ML estimates for real and hypothetical materials:

With ML-r2SCAN meta-GGA, we obtain for Al2UO6 (space group P-31m) (remark: without LO-TO splitting) a highest optical phonon frequency at Γ of 778 1/cm.
Calculations on RuOsP4 (space group P2/m) with ML-r2SCAN meta-GGA (remark: without LO-TO splitting) yield a highest optical phonon frequency at Γ of 509 1/cm.
Calculations on YGeO4·2H2O (space group C2/c) with ML-r2SCAN+rVV10 (remark: without LO-TO splitting) yield a highest optical phonon frequency at Γ of 3775 1/cm.
With ML-r2SCAN meta-GGA, we obtain for CsFe3Si2AsO11 (space group P63/m) (remark: without LO-TO splitting) a highest optical phonon frequency at Γ of 1032 1/cm.